Estimates for ideal, clean interfaces

| Crystal | Method | Work of interfacial separation [J m-2] |
|---|---|---|
| cubic VTc(110)/hexagonal Mg(10-11) | estimated r2SCAN+rVV10 | 2.75 |